Surrogate-model predictions

cubic TiIr3(100)/hexagonal AlB2(10-12) stack / ML-predicted r2SCAN+rVV10 / work of separation 5.19 J/m^2
orthorhombic Ca2Sn(001)/β-BaCu4S3(010) stack / ML-predicted r2SCAN+rVV10 / work of separation 1 J/m^2